This document contains no calculations or measurements, only machine-learned estimates of what each named method would give. Some random noise has been added.

Turning to the antimony-on-Si substitution where amorphous Ga0.9Al0.1O1.5 meets silicon (100) (remark: an idealized interface; a learned potential made the glass), the ML-r²SCAN dopant segregation energy amounts to -0.54 eV.
System: sodium on germanium (110) with substitutional antimony at the interface (remark: an idealized interface); functional: ML-r²SCAN; interfacial segregation energy (energy at the preferred interface site, taking the semiconductor interior as zero): -1.8 eV.
What does ML-r²SCAN give for the dopant segregation energy (positive if the dopant prefers the semiconductor interior to every interface site) of an interface between niobium digermanide and silicon (100) containing the copper interstitial (remark: an idealized interface)? about -1.7 eV.
As for interstitial platinum at the SiGe (100) face beneath a layer of amorphous Si0.6Ca0.4O1.16N0.29 (remark: an idealized interface; a learned potential made the glass), the bulk-to-interface segregation energy with ML-r²SCAN comes out at -0.89 eV.
Estimated segregation energy per atom (most stable interface position minus a position inside the semiconductor) for phosphorus on the Si sublattice at the interface that silicon (110) forms with Ni3Ge (remark: an idealized interface) (ML-r²SCAN): about -0.8 eV.
System: magnesium on the Ge sublattice placed at the tantalum digermanide (CrSi2 type)-on-germanium (110) interface (remark: an idealized interface); functional: ML-r²SCAN; segregation energy per dopant atom: about -1.5 eV.
In the case of an extra zirconium atom between lattice sites at an interface site in the ScNi2Ga/silicon (111) stack (remark: an idealized interface), the minimum segregation energy (interface minus semiconductor interior, at the most favourable site) from ML-r²SCAN is -3.0 eV.
What does ML-r²SCAN give for the segregation energy (energy change on moving the dopant from inside the semiconductor to its most stable interface site) of tin substituting for Si at the interface between Hf5Sn3 (relaxed from COD 1523285) and SiGe (100) (remark: an idealized interface)? -0.3 eV.
With the ML-r²SCAN functional, the segregation energy (minimum dopant energy over interface sites minus its energy within the semiconductor) for the Zr5Pb3/silicon (100) heterointerface hosting gold at an interstitial site (remark: an idealized interface) works out to about -3.20 eV.
For the best-site segregation energy (interface minus semiconductor interior) of the arsenic-on-Si substitution at the interface of La5Si3 (relaxed from COD 1531377) on SiGe (100) (remark: an idealized interface), ML-r²SCAN yields -1.71 eV.
ML-r²SCAN predicts the segregation energy (dopant energy at the best interface site minus that inside the semiconductor) for the zirconium monogermanide/germanium (100) interface with a substitutional nitrogen atom (remark: an idealized interface) to be -3.6 eV.
With exchange and correlation described by ML-r²SCAN, the interface segregation energy for a substitutional sulfur atom where V3Ge (relaxed from COD 1538974) meets silicon (100) (remark: an idealized interface) is -2.1 eV.
The segregation energy (final minus initial energy as the dopant leaves the semiconductor interior for the best interface site) obtained with ML-r²SCAN for the S_Si substitutional defect at the interface between amorphous SixGe1−xO2 (x = 0.9) and silicon (100) (remark: an idealized interface; a learned potential made the glass) is -3.1 eV.
With the ML-r²SCAN functional, the segregation energy (negative when the best interface site is more stable than a site inside the semiconductor) for an interstitial manganese atom at the silicon (100) face beneath a layer of iridium (fcc) (remark: an idealized interface) works out to about -1.56 eV.
[ML-r²SCAN] The minimum segregation energy (interface minus semiconductor interior, at the most favourable site) for selenium on a host lattice site sitting between the V3Pd film and the silicon (110) surface (remark: an idealized interface) is -1.8 eV.
The predicted bulk-to-interface segregation energy for boron occupying one Si site at the interface that SiGe (110) forms with Ti3Rh5 (remark: an idealized interface), using ML-r²SCAN, is -0.33 eV.
